{"compound": "SrCaCuO2I2", "space_group": "P-4m2, tetragonal", "method": "ML-r²SCAN", "static dielectric constant": 11.7}
{"compound": "MgCdS2", "space_group": "P3m1, trigonal", "method": "ML-r²SCAN", "static dielectric constant": 7.6}
{"compound": "CdAl3Sb5", "space_group": "P2221, orthorhombic", "method": "ML-r²SCAN and r²SCAN+rVV10", "static dielectric constant": 14.5}
{"compound": "LiYSn2Se6", "space_group": "Cc, monoclinic", "method": "ML-HSEsol", "static dielectric constant": 10.8}
{"compound": "RbSc(CO3)2", "space_group": "C2/m, monoclinic", "method": "ML-HSE", "static dielectric constant": 8.1}
{"compound": "BiCu2SbS4", "space_group": "P21/m", "method": "ML-r²SCAN+rVV10", "static dielectric constant": 40.3}
{"compound": "NdZrNbO6", "space_group": "Pna21, orthorhombic", "method": "ML-PBE0", "static dielectric constant": 28.3}
{"compound": "CdZn3Si4As8", "space_group": "P-4, tetragonal", "method": "ML-r²SCANh", "static dielectric constant": 12.0}
{"compound": "Sr3ZnSb2O9", "space_group": "P-3m1, trigonal", "method": "ML-r²SCAN", "static dielectric constant": 23.0}
{"compound": "Ac3Mg2Nb3S2N8", "space_group": "P-3m1", "method": "ML-r²SCAN", "static dielectric constant": 63.4}
{"compound": "Ga2PbSeS3", "space_group": "Ima2, orthorhombic", "method": "ML-r²SCAN", "static dielectric constant": 31.0}
{"compound": "Ge3H8C3BrN", "space_group": "Cc", "method": "ML-r²SCAN and r²SCAN+rVV10", "static dielectric constant": 4.95}
{"compound": "Ca4CeSbI5Br4", "space_group": "P1", "method": "ML-r²SCAN+rVV10", "static dielectric constant": 8.2}
{"compound": "CoGa2Se4", "space_group": "I-4, tetragonal", "method": "ML-r²SCAN and PBEsol+U", "static dielectric constant": 10.8}
{"compound": "Sc6Zn4Cd4W3O23", "space_group": "C2/m", "method": "ML-r²SCAN and HSE06", "static dielectric constant": 19.6}
{"compound": "SrSiSeO6", "space_group": "P312, trigonal", "method": "ML-r²SCAN+U and HSE06", "static dielectric constant": 9.1}
{"compound": "Rb2BaHfTe4", "space_group": "I-42m, tetragonal", "method": "ML-HSEsol", "static dielectric constant": 8.7}
{"compound": "samarium sesquisulfide (Sm2S3)", "space_group": "Ia-3, cubic", "method": "ML-r²SCAN", "static dielectric constant": 13.2}
{"compound": "MgP2TeO8", "space_group": "P-1", "method": "ML-r²SCAN+U and HSE06", "static dielectric constant": 10.0}
{"compound": "CaMnNb2O8", "space_group": "R3, rhombohedral", "method": "ML-PBEsol+U", "static dielectric constant": 29.0}
{"compound": "lanthanum orthotellurate (La2TeO6)", "space_group": "I-43m, cubic", "method": "ML-r²SCAN+U", "static dielectric constant": 15.3}
{"compound": "Sr3GaP3", "space_group": "Cmce", "method": "ML-r²SCAN and r²SCAN+rVV10", "static dielectric constant": 15.9}
{"compound": "Rb4AuI3", "space_group": "Cmmm, orthorhombic", "method": "ML-r²SCAN", "static dielectric constant": 5.71}
{"compound": "Ca2Ge5N8", "space_group": "Cc, monoclinic", "method": "ML-r²SCAN", "static dielectric constant": 13.3}
{"compound": "AgSr2InSe4", "space_group": "I-42m", "method": "ML-r²SCAN and r²SCAN+rVV10", "static dielectric constant": 14.3}
{"compound": "Ba5Mo3O13", "space_group": "P63/m, hexagonal", "method": "ML-r²SCAN and HSE06", "static dielectric constant": 17.9}
{"compound": "Sr7PbCu16O24", "space_group": "Pmmm", "method": "ML-r²SCAN+U, with HSE06's ε∞", "static dielectric constant": 13.8}
{"compound": "V7Cu15P3O39", "space_group": "P-1", "method": "ML-r²SCAN+U, with HSE06's ε∞", "static dielectric constant": 12.9}
{"compound": "Ba2CoO4", "space_group": "P21/c, monoclinic", "method": "ML-r²SCAN+U and HSE06", "static dielectric constant": 17.2}
{"compound": "C8H11N3O3S", "space_group": "P-1, triclinic", "method": "ML-HSE", "static dielectric constant": 4.11}
{"compound": "Sr2HfO4", "space_group": "I4/mmm, tetragonal", "method": "ML-r²SCAN", "static dielectric constant": 44.8}
{"compound": "Ca2VO3(AsO4)", "space_group": "Cm, monoclinic", "method": "ML-r²SCAN", "static dielectric constant": 8.4}